# Approximate values from a learned model for possibly hypothetical materials (not calculations)

formula	space group	method	E_surf [J m-2]
monoclinic NiBi2B2Pt(20-1) surface	C2/m	ML-r²SCAN+rVV10	0.4